At the ML-hybrid DFT (HSE06) level, NaVS2O8 (C2/m) shows an ion-clamped dielectric constant of 2.65.